Machine-learning estimates, not calculations

| formula | functional | remark | work of separation [J m-2] |
|---|---|---|---|
| orthorhombic CaTiO3(010)/cubic C(100) interface | ML-predicted r2SCAN+rVV10 | - | 3.15 |
| Fm-3m PtIn2(110) on P42/nmc ZrO2(100) | ML-predicted r2SCAN+rVV10 | this method failed a lab check: work of separation | 0.79 |
| hexagonal ZrB2(10-11)/hexagonal NiSb(10-10) interface | ML-predicted r2SCAN+rVV10 | - | 1.61 |
| hcp Er(0001)/rhombohedral SbI3(0001) interface | ML-predicted r2SCAN+rVV10 | this method failed a lab check: work of separation | 2.08 |
| orthorhombic Ni2Si(100)/scheelite-type CaWO4(112) interface | ML-predicted r2SCAN+rVV10 | this method failed a lab check: work of separation | 1.08 |
| orthorhombic Y3Ge5(001)/half-Heusler LiAlSi(100) interface | ML-predicted r2SCAN+rVV10 | this method failed a lab check: work of separation | 2.06 |
| cubic GaP(110)/cubic Ag2O(110) interface | ML-predicted r2SCAN+rVV10 | - | 1.54 |
| body-centered cubic K(100)/tetragonal CoPt(100) interface | ML-predicted r2SCAN+rVV10 | - | 1.7 |
| Ni(111) on Si2N2O(010) (sinoite structure) | ML-predicted r2SCAN+rVV10 | this method failed its lab check | 2.46 |
| B35 CoSn(20-21)/tetragonal TaO2(100) interface | ML-predicted r2SCAN+rVV10 | - | 1.4 |
| tetragonal MoO2(001)/M'-type GdTaO4(11-1) interface | ML-predicted r2SCAN+rVV10 | this method failed a lab check: work of separation | 1.75 |
| P31c Si3N4(10-10) on Cmcm Sr2Ta2O7(010) | ML-predicted r2SCAN+rVV10 | - | 1.86 |
| tetragonal Ti5Si4(101)/cubic V3Ge(110) interface | ML-predicted r2SCAN+rVV10 | - | 4.77 |
| cubic Laves phase LuIr2(110)/cubic InSb(110) interface | ML-predicted r2SCAN+rVV10 | this method failed a lab check: work of separation | 2.6 |
| Be(0001) on N-terminated antiperovskite-structured Ti3AlN(001) | ML-predicted r2SCAN+rVV10 | this method has passed no lab check, and failed one on pairs that react | 2.81 |
| hexagonal NbSe2(0001)/hexagonal TaB2(10-11) interface | ML-predicted r2SCAN+rVV10 | - | 0.93 |
| C-type Lu2Si2O7(110)/orthorhombic P(010) interface | ML-predicted r2SCAN+rVV10 | - | 0.3 |
| mullite-type Bi2Al4O9(001)/tetragonal Cu2CdSnS4(001) interface | ML-predicted r2SCAN+rVV10 | - | 0.39 |
| body-centered cubic Li(110)/B2 TbZn(110) interface | ML-predicted r2SCAN+rVV10 | - | 1.57 |
| hexagonal Ho(10-10)/orthorhombic FeP2(001) interface | ML-predicted r2SCAN+rVV10 | this method failed a lab check: work of separation | 3.76 |
| Cu3Au-type NbIr3(111)/rhombohedral Ba3As2O8(0001) interface | ML-predicted r2SCAN+rVV10 | this method failed a lab check: work of separation | 0.96 |
| hexagonal Sc5Si3(10-10)/face-centered cubic Au(110) interface | ML-predicted r2SCAN+rVV10 | - | 3.51 |
| tetragonal MoO2(001)/orthorhombic Sr3GeO(010) interface | ML-predicted r2SCAN+rVV10 | this method failed a lab check: work of separation | 2.05 |
| α-GaF3(0001)/trigonal AlPO4(0001) interface | ML-predicted r2SCAN+rVV10 | - | 3.04 |